Machine-learning estimates, not calculations

hexagonal GaN, Te atom occupying a N lattice site next to a Cd atom occupying a Ga lattice site
functional: ML-predicted hybrid DFT (HSE06)
remark: shallow levels aren't counted
(+2/+1) CTL above the VBM: 0.32 eV

2H-AlN, Ga atom occupying a N lattice site next to a Ga atom occupying an Al lattice site
functional: ML-predicted hybrid DFT (HSE06)
remark: shallow levels aren't counted
(+1/0) CTL above the VBM: 2.35 eV

diamond-cubic Ge (space group Fd-3m), Pd substitutional next to an Al substitutional
functional: surrogate hybrid DFT (HSE06)
remark: shallow levels aren't counted
(−1/−2) CTL above the VBM: 0.75 eV

beta-Ga2O3 (space group C2/m), F on O's site next to Mo on Ga's site
functional: surrogate hybrid DFT (HSE06)
remark: shallow levels aren't counted
(+3/+2) CTL above the VBM: 1.62 eV

ordered Hf0.5Zr0.5O2 (space group Pc), N atom occupying an O lattice site next to a Be atom occupying a Zr lattice site, chemically ordered alloy
functional: ML-hybrid DFT (HSE06)
remark: shallow levels aren't counted
(+2/+1) CTL above the VBM: 2.21 eV

α-Al2O3, N at an interstitial site next to a F atom occupying an O lattice site
functional: estimated hybrid DFT (HSE06)
remark: shallow levels aren't counted
(+1/0) CTL above the VBM: 2.88 eV

zircon-type O4SiZr, H at an interstitial site next to a Ti atom occupying a Si lattice site
functional: ML-predicted hybrid DFT (HSE06)
remark: shallow levels aren't counted
(−1/−2) CTL above the VBM: 5.68 eV

alpha-quartz O2Si, P atom occupying an O lattice site next to a Fe atom occupying a Si lattice site
functional: estimated hybrid DFT (HSE06)
remark: shallow levels aren't counted
(0/−1) CTL above the VBM: 4.33 eV